Co12TiSn3 (Pnnm) by ML-DFT-r2SCAN => bare Drude plasma energy 3.50 eV
monoclinic Ti3Te2Se2 (C2/m, no. 12) by ML-r2SCAN+rVV10 => bare Drude plasma energy 1.84 eV
monoclinic Y2RuAuIn (P2_1/m, no. 11) by ML-DFT-r2SCAN => bare Drude plasma energy 3.07 eV
tetragonal Ca5Pd4Au (P4/mmm, no. 123) by ML-DFT-r2SCAN => bare Drude plasma energy 4.53 eV